These calculated values have been blurred a little, so none is exact.

[approximate r2SCAN with HSE06 band edges] The electron barrier for NbPd3 on Si(111) (remark: this method failed its lab check) is about 0.7 eV.
The entry for vacancy-mediated Ga diffusion on the Al sublattice in zinc blende AlAs (charge state -3) records the approximate DFT-HSE06 migration barrier (in all three dimensions) as 1.70 eV.
Question: For Os in Ta at 700 K, what is the segregation energy at the deepest site in approximate DFT-r2SCAN? Answer: -0.09 eV.
Result for a defect pair of Be at the Al position and Sc at the Al position in 2H-AlN, approximate PBE0 level, binding energy (positive if they attract) (Be_Al(0) + Sc_Al(0) → Be_Al–Sc_Al(0)): -0.04 eV.
Modelling S substituting for As at the Al0.25Ga0.75As/GaAs(001) heterointerface (0.78×10¹⁴/cm²) with approximate DFT-r2SCAN, one finds that the segregation energy (from the interior of GaAs) is about -0.07 eV.
The approximate DFT-HSE06 functional places the shift of the band offsets (Al0.5Ga0.5As less GaAs) for Cl as an interstitial at the interface of Al0.5Ga0.5As on GaAs(001) (1.56×10¹⁴ per cm²) at 0.05 eV.
For a defect pair of P at the Se position and the Se vacancy in 2H-WSe2, approximate DFT-HSE06 gives the binding energy (positive if they attract) (between neutral defects) as about 0.12 eV.
As for silicon contacted by amorphous Ti0.33Si0.67 (sample 2) with Al in place of Si at site 4 of plane 3 (4 neighboring Si atoms), the segregation energy from the bulk with approximate HSE06+SOC comes out at -0.8 eV.
We consider the Σ11(113) Ir GB co-doped with H (interstitial positions 1 and 2) and Si (small-volume substitutional site), for which the approximate DFT-r2SCAN segregation energy per defect is about -0.63 eV.
With the approximate DFT-r2SCAN functional, the migration barrier (in all three dimensions) for Sb_i migration in zinc blende InP (charge state +1) works out to about 1.33 eV.
This section concerns Ta in Al at 650 K, whose free energy of segregation to grain boundaries in approximate DFT-r2SCAN is about -0.07 eV.
Within the approximate DFT-r2SCAN approximation, the lowest energy found relative to the nearest pair (charge -2, 4.54 Å apart) for a defect pair of La at the Hf position and Sc at the Hf position in baddeleyite-type HfO2 takes the value -0.15 eV.
With exchange and correlation described by approximate DFT-r2SCAN, the migration barrier (in all three dimensions) for In_i migration in corundum Al2O3 (charge state +3) is 3.11 eV.
Next is orthorhombic CaBr2(010)/cubic PbTe(100), where approximate r2SCAN+rVV10 with HSE06 band edges puts the valence offset (film less substrate) at about -3.60 eV.
Question: For the W vacancy in 2H-WSe2 (P63/mmc), what is the transition level below conduction band (-2/-3) in approximate DFT-HSE06? Answer: about 0.06 eV.
Within approximate r2SCAN+rVV10, the unrelaxed work of separation for 1L-GaS contacted by RuAl(110) comes to 1.2 J/m².
